Compound, Space group, System, Theory, Remark, Result
Ag2CuO4P, #1, aluminum on the copper site, "an ML model of the study of a defect (r2SCAN, against HSE06's band edges)", further charges may be stable, "defect formation energy (DFE) with EF at the center of the band gap, under defect-favoring growth conditions 2.91 eV"
Ag2F8Ni3, #12, silver monovacancy, ML-DFT-HSE06, further charges may be stable, (0/-1) level relative to the valence band maximum 1.00 eV
hexagonal dysprosia, -, calcium on the dysprosium site, ML-r2SCAN with HSE06 band edges, further charges may be stable; 4f levels left out, (0/-1) level relative to the valence band maximum 0.77 eV
MgPRu2(001) slab, #63, -, ML-DFT-r2SCAN, -, vacuum work function 4.17 eV
CuP10, P-1, C on P's site, ML-r2SCAN+rVV10 with HSE06 band edges, further charges may be stable, (0/-1) level relative to the valence band maximum 0.53 eV
O9Ra2Ta5, #123, -, ML-DFT-r2SCAN, -, G-modulus 128 GPa
O4SnTh, #14, "neutral oxygen monovacancy, O-rich", ML-r2SCANh, -, ΔEf 4.40 eV
bilayer SrBi2O4, -, -, ML-r2SCAN+rVV10, this method failed a lab check, separation work 0.353 J/m²
CaMg3O4, Imm2, -, ML-DFT-r2SCAN, -, high-frequency dielectric constant ε∞ (r2SCAN) 3.02
Cu2HfSi, #63, -, ML-DFT-r2SCAN, -, formation energy from the elements -0.41 eV atom⁻¹
"interface of In0.5Ga0.5As0.9375P0.0625 with In0.25Al0.75As, coherently strained to (001)-oriented InP", -, -, ML-HSE06 + spin-orbit coupling, this method failed a lab check, conduction-band offset (second layer minus the first layer) 0.77 eV
"interface of K0.5Ag0.5NbO3 with KTaO3, coherently strained to (001)-oriented Ba0.5Sr0.5TiO3", -, -, an ML model of a dielectric-dependent hybrid + spin-orbit coupling, this method failed a lab check, valence-band offset (first layer minus the second layer) 0.55 eV
Cr2MoO6Rh, #146, -, ML-r2SCAN+U and HSE06, -, static dielectric constant ε0 12.3
sodium antimony disulfide, #166, for T = 300 K, ML-DFT-r2SCAN, -, lattice thermal conductivity without isotope scattering 1.54 W/mK
amorphous Ge58Ga9Sb6S27, -, -, ML-r2SCAN+D3, a learned potential made the glass, energy of formation per atom -0.15 eV atom⁻¹
Li2N6Ti3V(001) slab, #12, -, ML-DFT-r2SCAN, -, surface formation energy 1.14 J/m²